At the ML-r2SCAN level, Sc4HfRh5 intermetallic [P4/mmm] shows an E_form (SOC) of -1.05 eV/atom. According to ML-r2SCAN, MoPd intermetallic [Pmma] has a mean atomic volume of 14.9 Å3/atom. At the ML-r2SCAN level, Zr15ScZn12Ga2 intermetallic [P4/mmm] shows a maximum plasma energy ħω_p of 2.26 eV. At the ML-r2SCAN level, sodium chromium tungsten oxide (Na2CrWO8) [I-4] shows a Θ_D of 286 K. According to ML-HSE06, Be4AgSbSe7 [P6_3mc] has a sub-gap reflectivity R of 0.227. At the ML-r2SCAN level, strontium copper lead oxide (Sr2Cu2PbO6) [C2/m] shows a cohesive energy of the solid of 4.46 eV/atom. According to ML-r2SCAN, Co2Ni4GeIn3 [P-4m2] has an imaginary part of the dielectric constant due to interband transitions at 1 eV of 29.7. According to ML-r2SCAN shifted to the HSE06 gap, CuMgCaSrO4 [Pm] has an α_dir(589 nm) of 0.0 per μm.